Estimates from a network trained on simulations for materials that may not exist (not calculations):

amorphous SiO2/HfO2 interface modified by an oxide layer of 75 at.% P and 25 at.% Al on a cation basis
functional: ML-DFT (r2SCAN)
remark: a learned potential made the glass; this method failed a lab check; the HfO2 is largely crystalline
Vth shift: -0.28 V